# A fitted model's guesses for real and hypothetical materials (not simulated directly)

Ta5Co10Bi2Sb3O30 (space group Cm), (010) surface, from the bulk band edges by ML-r2SCAN+U => VBM depth below vacuum 5.64 eV
CaLa2O(OH)6·2H2O (space group #2), (001)-oriented surface, from the bulk band edges by ML-HSE06 => VBM depth below vacuum 6.19 eV
As4In2Sr3 (space group #58), (110)-oriented surface, from the bulk band edges by ML-r2SCAN+rVV10 => VBM depth below vacuum 3.61 eV
Se4Tl3V (space group #217), (100)-oriented surface, from the bulk band edges by ML-HSE06 => VBM depth below vacuum 6.41 eV
chalcopyrite CuInTe2, (110)-oriented surface, from the bulk band edges by ML-r²SCAN => VBM depth below vacuum 4.74 eV
CuGa5S8 (space group #216), (310)-oriented surface, from the bulk band edges by ML-HSE06 => VBM depth below vacuum 6.24 eV
EuO19Ta7 (space group #150), (10-12)-oriented surface, from the bulk band edges by ML-r²SCAN => VBM depth below vacuum 7.56 eV
La2O11Ti4 (space group #15), (001)-oriented surface, from the bulk band edges by ML-r²SCAN => VBM depth below vacuum 6.63 eV
B2F8Sr (space group #70), (001)-oriented surface, from the bulk band edges by ML-HSE06 => VBM depth below vacuum 11.44 eV
F6NaRh (space group #148), (0001)-oriented surface, from the bulk band edges by ML-r²SCAN => VBM depth below vacuum 8.57 eV
CaO (space group #194), (10-13)-oriented surface, from the bulk band edges by ML-r2SCAN+rVV10 => VBM depth below vacuum 3.95 eV
C8H10Cl2MnN4O2 (space group #15), (100)-oriented surface, from the bulk band edges by ML-r2SCAN+rVV10 => VBM depth below vacuum 4.52 eV
O7Sc2SiSr2 (space group #4), (10-1)-oriented surface, from the bulk band edges by ML-HSE06 => VBM depth below vacuum 6.68 eV
Ca6Al18GeMo2O39 (space group Cmm2), (001) surface, from the bulk band edges by ML-r²SCAN => VBM depth below vacuum 5.25 eV
Cu8LuMn3O16Zr (space group #14), (10-1)-oriented surface, from the bulk band edges by ML-HSE06 => VBM depth below vacuum 6.14 eV
CdNi2O4 (space group P31), (10-10) surface, from the bulk band edges by ML-r²SCAN => VBM depth below vacuum 5.72 eV
BaPO3Cl (space group Pnma), (101) surface, from the bulk band edges by ML-HSE06 => VBM depth below vacuum 8.02 eV
LuNaO2 (space group #166), (10-11)-oriented surface, from the bulk band edges by ML-r²SCAN => VBM depth below vacuum 4.57 eV
ordered Cs1.5Rb0.5Gd3ScAg6Te10 (space group #63), (131)-oriented surface, from the bulk band edges by ML-r²SCAN => VBM depth below vacuum 4.54 eV
Cu3S2Se2V (space group #31), (110)-oriented surface, from the bulk band edges by ML-HSE06 => VBM depth below vacuum 5.20 eV
CaFSbZn (space group #129), (001)-oriented surface, from the bulk band edges by ML-r²SCAN => VBM depth below vacuum 3.78 eV
ordered GaAs0.5P0.5 (space group #122), (001)-oriented surface, from the bulk band edges by ML-r2SCAN+rVV10 => VBM depth below vacuum 4.98 eV
O3Y2 (space group #167), (10-11)-oriented surface, from the bulk band edges by ML-r²SCAN => VBM depth below vacuum 5.88 eV
As4In3MgPSi (space group #21), (011)-oriented surface, from the bulk band edges by ML-r²SCAN => VBM depth below vacuum 5.14 eV